At the ML-r2SCAN level, Ba6HgN2F8 (P21, No. 4) (T = 300 K) shows a phonon thermal conductivity of the isotopically pure crystal of 1.19 W/m·K.

At the ML-r2SCAN+rVV10 level, rubidium tribromoplumbate (Cmcm, No. 63) (T = 300 K) shows a phonon thermal conductivity of the isotopically pure crystal of 0.54 W/m·K.

At the ML-r2SCAN level, Rb5SiP3 (P1) (temperature: 300) shows a directionally averaged lattice thermal conductivity κl at room temperature for a monoisotopic composition (Peierls–Boltzmann equation, r2SCAN) of 0.41 W/m·K.

According to ML-r2SCAN+rVV10, In3SbS2 (Cmc21, No. 36) (T = 300 K) has a phonon thermal conductivity of the isotopically pure crystal of 2.11 W/m·K.

At the ML-r2SCAN level, Ba2ZrTi2O8 (P-1, No. 2) shows a directionally averaged lattice thermal conductivity κl at room temperature for a monoisotopic composition (Peierls–Boltzmann equation, r2SCAN) of 2.13 W/m·K.

At the ML-r2SCAN+rVV10 level, ZrWReS6 (P63/m) (temperature: 300) shows a directionally averaged lattice thermal conductivity κl at room temperature for a monoisotopic composition (Peierls–Boltzmann equation, r2SCAN) of 22.1 W/m·K.

According to ML-r2SCAN, SrMn2As2 (Pnma, No. 62) (temperature: 300) has a directionally averaged lattice thermal conductivity κl at room temperature for a monoisotopic composition (Peierls–Boltzmann equation, r2SCAN) of 2.48 W/m·K.

According to ML-r2SCAN, K2LiVO4 (Cmc21, No. 36) has a directionally averaged lattice thermal conductivity κl at room temperature for a monoisotopic composition (Peierls–Boltzmann equation, r2SCAN) of 0.99 W/m·K.

At the ML-r2SCAN+U level, BaLaFeTiO6 (F-43m, No. 216) (T = 300 K) shows a phonon thermal conductivity of the isotopically pure crystal of 3.5 W/m·K.

At the ML-r2SCAN+U level, double perovskite Sr2CoTeO6 (T = 300 K) shows a phonon thermal conductivity of the isotopically pure crystal of 2.69 W/m·K.

According to ML-r2SCAN, Cs3TeO3F3 (Pmma, No. 51) (T = 300 K) has a phonon thermal conductivity of the isotopically pure crystal of 0.54 W/m·K.

According to ML-r2SCAN, Ca2SnSi8O20 (I422, No. 97) (T = 300 K) has a phonon thermal conductivity of the isotopically pure crystal of 1.66 W/m·K.